# Output of a DFT surrogate for possibly hypothetical materials (not simulated directly)

We ran ML-DFT (r2SCAN) on SrNi2Nb4 in I4/mmm and found that its bulk modulus under hydrostatic loading is 110 GPa.

When Ir4Ge5 in P21/m is calculated with ML-DFT (r2SCAN), the bulk modulus under hydrostatic loading is 183 GPa.

When Rh3Co3Si2 in R3m is calculated with ML-DFT (r2SCAN), the bulk modulus under hydrostatic loading is 234 GPa.

We ran ML-r2SCAN+rVV10 on NiAl2S4 in R-3m and found that its bulk modulus under hydrostatic loading is 41 GPa.

When TiAl3RuSe8 in Cmcm is calculated with ML-DFT (r2SCAN), the bulk modulus under hydrostatic loading is 36 GPa.

We ran ML-r2SCAN+rVV10 on Al6GaSe9S in Pmn21 and found that its bulk modulus under hydrostatic loading is 29 GPa.

We ran ML-DFT (r2SCAN) on CaCoN in P4/mmm and found that its bulk modulus under hydrostatic loading is 95 GPa.

When CoGaTeO6 in P21 is calculated with ML-r2SCAN+U, the bulk modulus under hydrostatic loading is 217 GPa.

We ran ML-DFT (r2SCAN) on YCu6GeC6 in P4/mmm and found that its bulk modulus under hydrostatic loading is 154 GPa.

We ran ML-r2SCAN+U on Sr4Cu3NiO12 in Pnma and found that its bulk modulus under hydrostatic loading is 123 GPa.

When Sm2TeI2 in R-3m is calculated with ML-r2SCAN+rVV10, the bulk modulus under hydrostatic loading is 23 GPa.

We ran ML-r2SCAN+rVV10 on InPd2Te4 in P2/m and found that its bulk modulus under hydrostatic loading is 46 GPa.

When Ta15Ir in Pm-3m is calculated with ML-DFT (r2SCAN), the bulk modulus under hydrostatic loading is 214 GPa.

When Ta6NbW3 in P21/m is calculated with ML-DFT (r2SCAN), the bulk modulus under hydrostatic loading is 227 GPa.

We ran ML-DFT (r2SCAN) on Cu3Fe7 in C2/m and found that its bulk modulus under hydrostatic loading is 167 GPa.

When Mn9Nb2In3Mo2Rh4 in F-43m is calculated with ML-DFT (r2SCAN), the bulk modulus under hydrostatic loading is 131 GPa.

When Ca3PbS4 in Pm-3m is calculated with ML-DFT (r2SCAN), the bulk modulus under hydrostatic loading is 61 GPa.

When Sr7Tl2InGa10 in I4/mcm is calculated with ML-DFT (r2SCAN), the bulk modulus under hydrostatic loading is 40 GPa.

When Cu3AgS in Cmcm is calculated with ML-DFT (r2SCAN), the bulk modulus under hydrostatic loading is 96 GPa.

We ran ML-DFT (r2SCAN) on Ti3Ba2O in P4132 and found that its bulk modulus under hydrostatic loading is 47 GPa.

We ran ML-DFT (r2SCAN) on La8Ga16Fe7NiIr8 in Cm and found that its bulk modulus under hydrostatic loading is 106 GPa.

We ran ML-r2SCAN+U on Ti2GeO5 in Pbca and found that its bulk modulus under hydrostatic loading is 89 GPa.

We ran ML-DFT (r2SCAN) on Ba2Sr3CoPd6Au in Pmmm and found that its bulk modulus under hydrostatic loading is 57 GPa.

When Zr3IrPtAuZn3 in P-6 is calculated with ML-DFT (r2SCAN), the bulk modulus under hydrostatic loading is 150 GPa.